Estimates for ideal, clean interfaces

{"compound": "orthorhombic Nb3B4(101)/1T'-MoTe2(001) interface", "method": "surrogate r2SCAN+rVV10", "work of separation W_sep [J/m2]": 1.59}
{"compound": "V2C(110) covered by Ru(0001)", "method": "surrogate r2SCAN+rVV10", "remark": "this method has passed no lab check, and failed one on pairs that react", "work of separation W_sep [J/m2]": 5.24}
{"compound": "Fm-3m Ir(110) on P-6m2 NbN(10-10)", "method": "surrogate r2SCAN+rVV10", "work of separation W_sep [J/m2]": 3.19}
{"compound": "tetragonal BaNb4O6(001)/α-MoB(001) interface", "method": "surrogate r2SCAN+rVV10", "work of separation W_sep [J/m2]": 1.62}
{"compound": "cubic Pd3Sn(100)/hexagonal Re(0001) interface", "method": "surrogate r2SCAN+rVV10", "work of separation W_sep [J/m2]": 4.28}
{"compound": "tetragonal NbTe4(100)/rhombohedral KErS2(10-14) interface", "method": "surrogate r2SCAN+rVV10", "remark": "this method failed a lab check: work of separation", "work of separation W_sep [J/m2]": 0.37}
{"compound": "tetragonal V5Si3(110)/B2 ErMg(110) interface", "method": "surrogate r2SCAN+rVV10", "work of separation W_sep [J/m2]": 3.05}
{"compound": "hexagonal Hf(10-10)/cubic LaPb3(100) interface", "method": "surrogate r2SCAN+rVV10", "work of separation W_sep [J/m2]": 2.27}
{"compound": "orthorhombic SrSn(010)/tetragonal ZnGeAs2(110) interface", "method": "surrogate r2SCAN+rVV10", "remark": "this method failed a lab check: work of separation", "work of separation W_sep [J/m2]": 1.04}
{"compound": "cubic YZn(111)/tetragonal HgI2(001) interface", "method": "surrogate r2SCAN+rVV10", "remark": "this method failed a lab check: work of separation", "work of separation W_sep [J/m2]": 2.15}
{"compound": "MAX-phase V2GaC(0001)/β-BaCu4S3(010) interface", "method": "surrogate r2SCAN+rVV10", "remark": "this method failed a lab check: work of separation", "work of separation W_sep [J/m2]": 2.49}
{"compound": "tetragonal Sn(101)/β-ThCl4(101) interface", "method": "surrogate r2SCAN+rVV10", "remark": "this method failed a lab check: work of separation", "work of separation W_sep [J/m2]": 0.22}
{"compound": "monoclinic Ta6S(001)/tetragonal Mo5Si3(101) interface", "method": "surrogate r2SCAN+rVV10", "work of separation W_sep [J/m2]": 4.86}
{"compound": "Fm-3m PaAs(100) on I4/mmm In(101)", "method": "surrogate r2SCAN+rVV10", "work of separation W_sep [J/m2]": 1.11}
{"compound": "L10 MnPt(110)/orthorhombic Ti9Se2(100) interface", "method": "surrogate r2SCAN+rVV10", "work of separation W_sep [J/m2]": 4.01}
{"compound": "tetragonal BaSe3(001)/rock-salt NaI(100) interface", "method": "surrogate r2SCAN+rVV10", "work of separation W_sep [J/m2]": 0.19}